Estimated by a model fitted to DFT

We ran surrogate r2SCAN+rVV10 on P63/mmc Sr(10-10) on P63/mcm Y5Ge3(0001) and found that its work of separation W_sep is 1.38 J m⁻².

When Fm-3m CrN(100) on P42/mmc PtS(112) is calculated with surrogate r2SCAN+rVV10, the work of separation W_sep is 1.34 J m⁻².